In7AlSe20 [Cm], (110) surface, from the bulk band edges | ML-r²SCAN+rVV10 | ionization potential (IP): 5.5 eV